Values estimated by a neural network for known or invented materials (not simulated directly):

We ran an ML model of a dielectric-dependent hybrid + spin-orbit coupling on KNbO3/BaZrO3 on LaAl0.25Y0.75O3(001) (remark: this method failed a lab check) and found that its E_c(second layer) - E_c(first layer) is 2.12 eV.